Surrogate-model predictions

1. LaCrO3 (100) on top of Xe (110): ML-predicted r2SCAN+rVV10 W_sep 0.27 J/m^2